Neural-network predictions

compound  symmetry  system  method  remark  result
LaB12  Fm-3m  -  ML-r2SCAN, quasi-harmonic to first order  -  α_V/3 at room temperature (r2SCAN) 4 ×10⁻⁶ K⁻¹
Ba7NiO16  P-1  -  ML-HSE06 hybrid DFT  -  estimated band-gap energy 2.7 eV
P-4m2 Ga2AsP(100) [zincblende (110)] on P-3m1 BaMg2Bi2(10-11)  -  -  ML-r2SCAN+rVV10 with HSE06 band edges  -  valence band offset (Ga2AsP relative to BaMg2Bi2) -0.9 eV
Ga0.0625In0.9375As–In0.25Al0.75As0.8125Sb0.1875 heterointerface (substrate: InAs(001))  -  -  ML-HSE06 with spin–orbit coupling  this method failed a lab check  conduction band offset (In0.25Al0.75As0.8125Sb0.1875 relative to In0.9375Ga0.0625As) 1.0 eV
Tl3Re/amorphous Al2O3  -  -  ML-r2SCAN meta-GGA  a learned potential made the glass; this method failed a lab check  effective work function 3.8 eV
Al4FeMo2B2  I4/mmm  -  ML-r2SCAN meta-GGA  -  free-carrier plasma frequency 2.6 eV
CoCrZr2Si  R-3m  -  ML-revTPSS  -  estimated band-gap energy 0.0 eV
AlIn7As8  F-43m  Al–In antisite pair, charge: 0  ML-r2SCAN+rVV10  -  E_f (close antisite pair) -0.2 eV
InRhTe2  R-3m  neutral indium-site vacancy (V_In), indium-rich environment  ML-r2SCAN meta-GGA  -  ΔE_f 0.4 eV
Ir(001) on Li2SiO3(100)  -  -  ML-r2SCAN+rVV10 with HSE06 band edges  -  Schottky barrier Φ_n 3.6 eV
cubic SrMnO3(111)/hexagonal Zn(0001) interface  -  -  ML-r2SCAN+rVV10  this method failed a lab check  work of separation 1.7 J m⁻²
YGd7Li4Cs4O16  Cmcm  -  ML-r2SCAN meta-GGA  -  estimated band-gap energy 3.6 eV